# Machine-learning estimates (not simulated directly)

VNi$_{3}$ [Pmmn, #59] | ML-r2SCAN | ρ$_{0λ}$ along the best axis: 9.3 ×10⁻¹⁶ Ω m²
Mg$_{3}$Ga$_{4}$Mn$_{7}$ [C2/m, #12] | ML-r2SCAN | ρ$_{0λ}$ along the best axis: 19.6 ×10⁻¹⁶ Ω m²
SrAl$_{5}$ [P6/mmm, #191] | ML-r2SCAN | ρ$_{0λ}$ along the best axis: 9.3 ×10⁻¹⁶ Ω m²
Cu$_{12}$InSn$_{3}$ [I$\bar{4}$, #82] | ML-r2SCAN | ρ$_{0λ}$ along the best axis: 10.9 ×10⁻¹⁶ Ω m²
CaV8Bi6 [R-3] | ML-r2SCAN+rVV10 | ρ$_{0λ}$ along the best axis: 34.4 ×10⁻¹⁶ Ω m²
La6IrGe2Se3 [C2/m] | ML-r2SCAN+rVV10 | ρ$_{0λ}$ along the best axis: 35.5 ×10⁻¹⁶ Ω m²
MnRu3Sb12 [R-3] | ML-r2SCAN | ρ$_{0λ}$ along the best axis: 58.2 ×10⁻¹⁶ Ω m²
Tb$_{2}$Au$_{5}$In$_{2}$ [P4/mmm, #123] | ML-r2SCAN | ρ$_{0λ}$ along the best axis: 13.8 ×10⁻¹⁶ Ω m²
SmFePb$_{2}$ [P$\bar{1}$, #2] | ML-r2SCAN | ρ$_{0λ}$ along the best axis: 23.0 ×10⁻¹⁶ Ω m²
Ni$_{5}$RuGa$_{6}$ [Immm, #71] | ML-r2SCAN | ρ$_{0λ}$ along the best axis: 9.6 ×10⁻¹⁶ Ω m²
Sc$_{2}$PdSn$_{2}$ [C2/m, #12] | ML-r2SCAN | ρ$_{0λ}$ along the best axis: 18.9 ×10⁻¹⁶ Ω m²
BaBi$_{3}$Te [P2$_{1}$/m, #11] | ML-r2SCAN+rVV10 | ρ$_{0λ}$ along the best axis: 24.3 ×10⁻¹⁶ Ω m²
Ca9Cd2Os6Pt3Au [P31m] | ML-r2SCAN | ρ$_{0λ}$ along the best axis: 22.2 ×10⁻¹⁶ Ω m²
MgCuGd [P4/nmm, #129] | ML-r2SCAN | ρ$_{0λ}$ along the best axis: 12.8 ×10⁻¹⁶ Ω m²
MgRu$_{2}$Nb [C2/m, #12] | ML-r2SCAN | ρ$_{0λ}$ along the best axis: 10.4 ×10⁻¹⁶ Ω m²
La$_{2}$PtAu$_{5}$ [Pbam, #55] | ML-r2SCAN | ρ$_{0λ}$ along the best axis: 16.9 ×10⁻¹⁶ Ω m²